MnAlInCO6 in C2/c was studied in ML-r2SCAN+U, where its isochoric specific heat at 298 K equals 0.55 J/(g K). Sn3GeSe4 in Pmn21 was studied in ML-DFT-r2SCAN, where its isochoric specific heat at 298 K equals 0.26 J/(g K). Sb2O2(SeO4) in P21212 was studied in ML-r2SCAN+rVV10, where its isochoric specific heat at 298 K equals 0.41 J/(g K). SrAgTbTe3 in P21/m was studied in ML-r2SCAN+rVV10, where its isochoric specific heat at 298 K equals 0.20 J/(g K). Within ML-DFT-r2SCAN, AlF3 in R-3c is found to have an isochoric specific heat at 298 K of 0.90 J/(g K). Within ML-r2SCAN+U, Ba2HgCuCr2F14 in C2/c is found to have an isochoric specific heat at 298 K of 0.47 J/(g K). Within ML-DFT-r2SCAN, Zn2GeS4 in P4122 is found to have an isochoric specific heat at 298 K of 0.48 J/(g K). Within ML-DFT-r2SCAN, RbLaW2O8 in C2/m is found to have an isochoric specific heat at 298 K of 0.32 J/(g K). C7H10FO7PS in P-1 was studied in ML-r2SCAN+rVV10, where its isochoric specific heat at 298 K equals 1.0 J/(g K). Within ML-DFT-r2SCAN, SrY2Ge3O10 in P-1 is found to have an isochoric specific heat at 298 K of 0.47 J/(g K). K2Zn2NiAgF12 in C2/c was studied in ML-DFT-r2SCAN, where its isochoric specific heat at 298 K equals 0.64 J/(g K). Within ML-DFT-r2SCAN, UTiTa2O10 in Fddd is found to have an isochoric specific heat at 298 K of 0.33 J/(g K). BaThH3F3 in Cc was studied in ML-r2SCAN+rVV10, where its isochoric specific heat at 298 K equals 0.31 J/(g K). Within ML-DFT-r2SCAN, Ga3GeIrS2 in I-42d is found to have an isochoric specific heat at 298 K of 0.30 J/(g K). Within ML-r2SCAN+rVV10, LaHfNbBiS6 in I-4 is found to have an isochoric specific heat at 298 K of 0.28 J/(g K). SrLa(SeLa4) in I213 was studied in ML-r2SCAN+U, where its isochoric specific heat at 298 K equals 0.20 J/(g K). Bi2(SeO4)(CO3)2 in C2/c was studied in ML-DFT-r2SCAN, where its isochoric specific heat at 298 K equals 0.37 J/(g K). Within ML-r2SCAN+U, CuBe2CoO4 in R3m is found to have an isochoric specific heat at 298 K of 0.61 J/(g K). Within ML-DFT-r2SCAN, NaReSiO6 in P4332 is found to have an isochoric specific heat at 298 K of 0.47 J/(g K). Within ML-r2SCAN+U, In2TiF6 in P-3m1 is found to have an isochoric specific heat at 298 K of 0.50 J/(g K). Within ML-r2SCAN+rVV10, BaCuAsN2S in Cmcm is found to have an isochoric specific heat at 298 K of 0.37 J/(g K). Within ML-DFT-r2SCAN, Rh2PtGa in P4/mmm is found to have an isochoric specific heat at 298 K of 0.20 J/(g K). CeAl4O6(OH)2Br in Cc was studied in ML-r2SCAN+U, where its isochoric specific heat at 298 K equals 0.57 J/(g K). Within ML-DFT-r2SCAN, LaMg2Pt in Cmcm is found to have an isochoric specific heat at 298 K of 0.25 J/(g K). Pr2O2(CN2) in P-3m1 was studied in ML-DFT-r2SCAN, where its isochoric specific heat at 298 K equals 0.38 J/(g K). Pr2SiO4(CN2) in P-1 was studied in ML-DFT-r2SCAN, where its isochoric specific heat at 298 K equals 0.43 J/(g K). CsAcPo2 in R-3m was studied in ML-r2SCAN+rVV10, where its isochoric specific heat at 298 K equals 0.13 J/(g K). Within ML-r2SCAN+rVV10, Sr5Sb3F in I4/mcm is found to have an isochoric specific heat at 298 K of 0.26 J/(g K). Na3SrCu7S6 in C2/m was studied in ML-DFT-r2SCAN, where its isochoric specific heat at 298 K equals 0.50 J/(g K). Within ML-DFT-r2SCAN, Sc3SnC in Pm-3m is found to have an isochoric specific heat at 298 K of 0.41 J/(g K). Within ML-r2SCAN+U, Ba3MnSi2O9 in P-3m1 is found to have an isochoric specific heat at 298 K of 0.43 J/(g K). Gd2TiO5 in Pnma was studied in ML-DFT-r2SCAN, where its isochoric specific heat at 298 K equals 0.35 J/(g K).